Estimated by a model fitted to DFT

Calculations on Fm-3m Cu(100) on Fd-3m Bi2Ir2O7(110) with ML-r²SCAN+rVV10 yield a work of separation of 2.3 J/m².

Calculations on a tetragonal LaOCl(001)/tetragonal TeO2(101) junction with ML-r²SCAN+rVV10 yield a work of separation of 0.3 J/m².

Calculations on a cubic NiAl(110)/cubic KZnF3(110) junction with ML-r²SCAN+rVV10 (remark: this method failed a lab check: work of separation) yield a work of separation of 0.8 J/m².

Calculations on a trirutile MgSb2O6(100)/cubic CdTe(100) junction with ML-r²SCAN+rVV10 yield a work of separation of 0.5 J/m².